Rough figures, taken from calculations and perturbed at random.

For Mg incorporated on Al or Ga sites at the AlN/GaN(0001) heterojunction interface (2.85×10¹⁴ cm⁻²), we find the approximate HSE06 partition energy (inside AlN less inside GaN) to be 0.2 eV.
In approximate r2SCAN, the partition energy (inside In0.5Al0.5As less inside In0.5Ga0.5As) associated with Cd replacing Al, Ga or In at the interface of In$_{0.5}$Al$_{0.5}$As grown on (001) In$_{0.5}$Ga$_{0.5}$As (1.44×10¹⁴ cm⁻²) is about 0.39 eV.
Entry for Se in place of As at the interface of In0.5Al0.5As on In0.5Ga0.5As(001) (1.44×10¹⁴ per cm²): approximate r2SCAN partition energy (inside In0.5Al0.5As less inside In0.5Ga0.5As) = about 0.22 eV.
When Mg in place of Ge or Si at the interface of Ge on Si(001) (1.69×10¹⁴ per cm²) is treated with approximate r2SCAN, the partition energy (inside Ge less inside Si) is -1.08 eV.
Next is Pb in place of Ge or Si at the interface of Si0.75Ge0.25 on Si(110) (1.19×10¹⁴ per cm²) (remark: the alloy is an ordered stand-in), where approximate r2SCAN puts the partition energy (inside Si0.75Ge0.25 less inside Si) at 0.12 eV.
For the P-on-As substitutional defect at the interface of Al$_{0.5}$Ga$_{0.5}$As on (001)-oriented GaAs (1.56×10¹⁴ cm⁻²), approximate r2SCAN gives the partition energy (inside Al0.5Ga0.5As less inside GaAs) as 0.06 eV.
Turning to F_i at the In$_{0.25}$Ga$_{0.75}$N/GaN(0001) heterointerface (2.85×10¹⁴ cm⁻²), the approximate r2SCAN partition energy (inside In0.25Ga0.75N less inside GaN) amounts to about -0.75 eV.
Property: partition energy (inside Si0.5Ge0.5 less inside Si); system: Cl as an interstitial at the interface of Si0.5Ge0.5 on Si(110) (1.19×10¹⁴ per cm²) (remark: the alloy is an ordered stand-in); approximate r2SCAN value: -0.21 eV.
The partition energy (inside Si0.5Ge0.5 less inside Si) for B replacing Ge or Si at the interface between Si$_{0.5}$Ge$_{0.5}$ and the Si(111) substrate (1.95×10¹⁴ cm⁻²) (remark: the alloy is an ordered stand-in), according to approximate HSE06, is -0.3 eV.
Going by approximate HSE06, the partition energy (inside Ge less inside Si) for interstitial bromine at the interface of germanium grown on (110)-oriented silicon (1.59×10¹⁴ cm⁻²) (remark: another sort of site lies lower) should be -0.14 eV.
Turning to the Ge/Si(111) heterojunction with Sb on an interfacial Ge or Si site (1.95×10¹⁴ cm⁻²), the approximate r2SCAN partition energy (inside Ge less inside Si) amounts to about 0.28 eV.
